{"formula": "K3Co4AgIr4S12", "sg": "#119", "xc": "ML-r2SCAN", "shear modulus μ [GPa]": 28.8}
{"formula": "ScTa2N2", "sg": "P63/mmc", "xc": "ML-PBEsol", "shear modulus μ [GPa]": 147}
{"formula": "LiCaVF6", "sg": "#149", "xc": "ML-r2SCAN+U", "shear modulus μ [GPa]": 30.1}
{"formula": "Bi2O2(SO4)", "sg": "Pnma", "xc": "ML-r2SCAN+rVV10", "shear modulus μ [GPa]": 35.4}
{"formula": "SrSc2F8", "sg": "C2", "xc": "ML-r2SCAN+rVV10", "shear modulus μ [GPa]": 28.6}
{"formula": "Hf4CTe5", "sg": "C2/m", "xc": "ML-r2SCAN", "shear modulus μ [GPa]": 37.2}
{"formula": "CsAuSi", "sg": "#194", "xc": "ML-r2SCAN", "shear modulus μ [GPa]": 14.9}
{"formula": "BaLaCuTiO6", "sg": "Pmma", "xc": "ML-r2SCAN", "shear modulus μ [GPa]": 89}